Estimates only: a machine-learned model predicted what each named method would give, and no value below is a calculation or measurement. Some random noise has been added.

For the BeSnV complex in silicon (remark: all defects neutral), ML-estimated HSE06 gives the cumulative binding energy as 2.5 eV.
With exchange and correlation described by ML-estimated HSE06, the binding energy (drop in energy from two distant neutral defects to one neutral pair) for the Y_Si substitutional defect adjacent to Nb occupying one Si site in SiGe, ordered as zinc blende (the real alloy is random) is 1.8 eV.
Method: ML-estimated r2SCAN+rVV10; property: film-substrate work of separation (including relaxation, with the impurity remaining on the surface where it is more stable); structure: Sn(100) on TiSi2(001) (C54 structure) with 6.0 atoms/nm² of H trapped beneath the film (remark: this method has passed no lab check, and failed one on pairs that react); value: 1.26 J/m².
The segregation energy (dopant energy at the best interface site minus that inside the semiconductor) that ML-estimated r2SCAN assigns to Cu on SiGe(110) with a single H interstitial at the interface (remark: an idealized interface) is -1.5 eV.
The ML-estimated HSE06 number for the neutral-pair binding energy (positive when the pair is more stable than its separate neutral parts) of one Na atom in an interstitial position directly beside the Mg_Si substitutional defect in silicon is 2.12 eV.
Turning to the nearest-neighbour configuration of the Sb-on-Si substitution and the O interstitial in SiGe, the ML-estimated HSE06 pairing energy (isolated neutral defects minus neutral pair, positive if bound) amounts to 0.7 eV.
